* LiSbSO3 (space group P2_12_12_1), O vacancy defect: ML-r2SCAN with HSE06 band edges (remark: further charges may be stable) (0/-) level relative to the valence band maximum 3.34 eV